Rough figures, taken from calculations and perturbed at random

Q: What does approximate HSE06 give for the (W<sub>Hf</sub> + Mg<sub>Hf</sub>) complex in baddeleyite-type HfO<sub>2</sub>?
A: The binding energy (positive if they attract) (Mg_Hf(-2) + W_Hf(0) → Mg_Hf–W_Hf(-2)) is 0.09 eV.